# Machine-learning estimates (not first-principles results)

1. a-SiO2/a-HfO2 heterostructure with a ternary oxide interlayer of 50 cation% Al and 50 cation% Bi: ML-DFT-r2SCAN (remark: a learned potential made the glass; this method failed a lab check; the HfO2 is largely crystalline) change in threshold voltage -0.355 V
2. amorphous SiO2/HfO2 with an oxide layer of Hg, at 3.6×10¹⁴ cations/cm²: ML-DFT-r2SCAN (remark: a learned potential made the glass; this method failed a lab check; the HfO2 is largely crystalline) change in threshold voltage -0.661 V
3. a-SiO2/a-HfO2 heterostructure with a ternary oxide interlayer of 50 cation% Al and 50 cation% Ho: ML-DFT-r2SCAN (remark: a learned potential made the glass; this method failed a lab check; the HfO2 is largely crystalline) change in threshold voltage -0.152 V
4. amorphous SiO2/HfO2 with an oxide layer of 50% Sn and 50% Lu: ML-DFT-r2SCAN (remark: a learned potential made the glass; this method failed a lab check; the HfO2 is largely crystalline) change in threshold voltage -0.130 V
5. amorphous SiO2/HfO2 with an oxide layer of 75% Ga and 25% Ge: ML-DFT-r2SCAN (remark: a learned potential made the glass; this method failed a lab check; the HfO2 is largely crystalline) change in threshold voltage 0.111 V
6. a-SiO2/a-HfO2 heterostructure with a ternary oxide interlayer of 75 cation% Al and 25 cation% Li: ML-DFT-r2SCAN (remark: a learned potential made the glass; this method failed a lab check; the HfO2 is largely crystalline) change in threshold voltage -0.293 V
7. amorphous SiO2/HfO2 with an oxide layer of 50% La and 50% Ta: ML-DFT-r2SCAN (remark: a learned potential made the glass; this method failed a lab check; the HfO2 is largely crystalline) change in threshold voltage -0.363 V
8. a-SiO2/a-HfO2 heterostructure with a ternary oxide interlayer of 75 cation% Lu and 25 cation% Mg: ML-DFT-r2SCAN (remark: a learned potential made the glass; this method failed a lab check; the HfO2 is largely crystalline) change in threshold voltage -0.264 V